Estimated by a model fitted to DFT

Crystal & Method & Remark & Work of separation [J/m²] \\
\hline
tetragonal TiGa$_{3}$(101)/cubic SrO(100) interface & ML-estimated r2SCAN+rVV10 & this method failed a lab check: work of separation & 0.77 \\
TiSi$_{2}$(010) [Cmcm]/cubic Nb$_{3}$Au(100) interface & ML-estimated r2SCAN+rVV10 & - & 4.63 \\
trigonal CuScS$_{2}$(11-20)/trigonal Pr$_{2}$O$_{3}$(0001) interface & ML-estimated r2SCAN+rVV10 & - & 1.15 \\
tetragonal HgCdTe$_{2}$(100) [zincblende (110)]/rhombohedral BiAlO$_{3}$(11-20) interface & ML-estimated r2SCAN+rVV10 & - & 0.56 \\